Machine-learning estimates for known or invented materials (not calculations).

Calculations on Co at the Ge position (Co_Ge) in Zn₂Ge₂AsSb₃ in C2 (in the growth environment that most promotes this defect) with ML-r²SCAN with HSE06 band edges (remark: further charges may be stable) yield a ΔHf (EF = E_VBM + Eg/2) of 1.74 eV.
Calculations on Sc4Bi2O9 in P-3c1 (at 300 K) with ML-r2SCAN yield a lattice thermal conductivity κ_pure of isotopically pure material of 3.5 W m-1 K-1.
Calculations on Pt₇Cu on a Si(100) substrate, with P segregated at the interface with ML-r²SCAN with HSE06 band edges (remark: this method failed a lab check) yield an n-SBH of 0.57 eV.
With ML-HSE06, we obtain for AgLi₂Cl₆ in P1̄ an estimated Eg of 1.35 eV.
Calculations on NaLi₁₂ZnSO₇F₇ in P1̄ with ML-r2SCAN yield a high-frequency dielectric constant ε∞ of 2.29.
Calculations on the (110) face of CoFeN₂ in I4̄2d with an ML model of the study of adsorption in HSE06 (starting from r²SCAN's structures) yield an adsorption energy E_ads of OH calculated with the HSE06 hybrid functional of 0.12 eV.
With ML-r2SCAN, we obtain for Ba3Ca2NbWN7 in P212121 a mh* of 6.4 m_e.
Calculations on the neutral Pt vacancy (V_Pt) in La₃Pt₄Al₄ in Immm (μ_Pt at the Pt-rich limit) with ML-r2SCAN yield a ΔEf of 2.73 eV.
With ML-r2SCAN, we obtain for NbMoSn₂ in P1̄ a shear modulus μ of 50 GPa.
Calculations on NbP(001) deposited on TiP₂S₆(110) with ML-r²SCAN+rVV10 with HSE06 band edges (remark: this method failed a lab check) yield an n-SBH of 0.70 eV.
With ML-r²SCAN+rVV10, we obtain for an Ag(001) coating on zinc blende-structured BN(110) (remark: this method failed a lab check) a work of separation W_sep of 0.65 J/m².
Calculations on La₃Cu in Pnma with ML-r2SCAN (remark: without LO-TO splitting) yield a top zone-centre optical mode of 134 cm⁻¹.
With ML-HSE06+SOC, we obtain for the junction between In₀.₅Ga₀.₅As and Al₀.₁₈₇₅Ga₀.₈₁₂₅As, pseudomorphic on GaAs(001) (remark: this method failed a lab check) a valence band lineup (In₀.₅Ga₀.₅As measured from Al₀.₁₈₇₅Ga₀.₈₁₂₅As) of 0.29 eV.
With ML-r²SCAN+rVV10, we obtain for Y₆SbAs₂Bi₃ in C2/m an estimated Eg of 0.00 eV.
With ML-r²SCAN+rVV10 with HSE06 band edges, we obtain for NiSi₂(110) deposited on Bi₂Te₂S(0001) (remark: this method failed a lab check) an n-SBH of -0.67 eV.
Calculations on the junction between Al₀.₁₈₇₅Ga₀.₈₁₂₅As₀.₅₆₂₅P₀.₄₃₇₅ and GaAs₀.₃₇₅P₀.₆₂₅, pseudomorphic on GaAs(001) with ML-HSE06+SOC (remark: this method failed a lab check) yield a conduction band lineup (GaAs₀.₃₇₅P₀.₆₂₅ measured from Al₀.₁₈₇₅Ga₀.₈₁₂₅As₀.₅₆₂₅P₀.₄₃₇₅) of -0.05 eV.